# Values estimated by a neural network for possibly hypothetical materials (not first-principles results)

Ti2Al3Fe2Pd3Rh10 (Pmmn) was studied in ML-r²SCAN, where its Drude plasma frequency equals 2.84 eV.
Within ML-HSE06, BeC₂N₂H₁₀ (C2, monoclinic) is found to have a high-frequency dielectric constant ε∞ of 2.41.
Mo₂O₄(P₂O₇) (Pnma, orthorhombic) was studied in ML-r²SCAN, where its mh* equals 6.6 m_e.
The (110) surface of GaSi (P213) was studied in ML-r²SCAN, where its work function φ equals 4.59 eV.
Within ML-r²SCAN+rVV10 with HSE06 band edges, the YAlO₃ (100)–CuPd (110) interface is found to have an electron barrier height of 3.72 eV.
Within ML-PBEsol, the (010) surface of CaIn8 (Cmcm) is found to have a work function φ of 3.94 eV.
Within ML-r²SCAN+D3, S₆₆Ge₂₀Ga₁₄ glass (remark: a learned potential made the glass) is found to have a predicted band gap excluding tail states of 2.17 eV.
Bi₂O₃–TiO₂–PbO glass (41.8 mol% Bi₂O₃, 41.1 mol% TiO₂, 17 mol% PbO) was studied in ML-r²SCAN+rVV10 (remark: a learned potential made the glass), where its ρ equals 7.53 g/cm³.
glassy Mo₃₇La₃₄Y₂₉ was studied in ML-r²SCAN (remark: a learned potential made the glass; the modulus is about 15% above a fully relaxed glass's), where its E-modulus equals 39.6 GPa.
S₃₁Se₃₀Ge₂₃Si₁₆ glass was studied in ML-r²SCAN+D3 (remark: a learned potential made the glass), where its predicted band gap excluding tail states equals 2.12 eV.
Within ML-r²SCAN+rVV10, CdCu₃Te₄Cl₁₀ (P4̄2m, tetragonal) is found to have a predicted E_gap of 0.08 eV.
ordered Zn₁.₇₅Cd₀.₂₅Ge₃O₈ (P1̄, triclinic) was studied in ML-HSE06, where its high-frequency dielectric constant ε∞ equals 3.66.
MgBe₃Te₄ (Amm2, orthorhombic) (at 300 K) was studied in ML-r²SCAN+rVV10, where its κ_lat without phonon-isotope scattering equals 21.7 W/(m K).
Within ML-r²SCAN+rVV10, the Ta₂O₅ (100)–Sr (111) interface (remark: this method failed a lab check) is found to have an ideal work of separation of 1.62 J m⁻².
the graphite/monolayer MoSSe (S side down) junction was studied in ML-r²SCAN+rVV10, where its ideal work of separation (unrelaxed) equals 0.33 J m⁻².
amorphous Ge73Si11Ba9Pb7 oxynitride with 17% N was studied in ML-r²SCAN with HSE06's shift (remark: a learned potential made the glass; this method failed a lab check), where its predicted Tauc band gap equals 3.95 eV.
Within ML-r²SCAN, Sr₂YSe₃ (P3̄m1, trigonal) is found to have a Drude plasma frequency of 3.03 eV.
Within ML-r²SCAN, crystalline Mn/HfO₂ (remark: a learned potential made the glass) is found to have a work of separation W_sep without relaxation of 2.77 J m⁻².
Within ML-r²SCAN, the (101̄2) surface plane of BaHf₂Sb₃ (P3̄m1, trigonal) is found to have a surface energy σ of 0.46 J m⁻².
Al₀.₄₆Hf₀.₃₄Sc₀.₂O₀.₆₇N₀.₆₇ glass was studied in ML-r²SCAN with HSE06's shift (remark: a learned potential made the glass; this method failed a lab check), where its predicted Tauc band gap equals 3.69 eV.
the Nb₂CS₂/monolayer GaSe junction was studied in ML-r²SCAN+rVV10, where its ideal work of separation (unrelaxed) equals 0.28 J m⁻².
Within ML-r²SCAN, NaTlTe (Pnma) is found to have a bulk elastic modulus of 19.1 GPa.
La₂Sc₄Cu₃Se₂S (C2/m, monoclinic) was studied in ML-r²SCAN+rVV10, where its bulk elastic modulus equals 82 GPa.
Within ML-r²SCAN, LaSc2Ge6GaTe12 (P-1) is found to have a bulk elastic modulus of 26.3 GPa.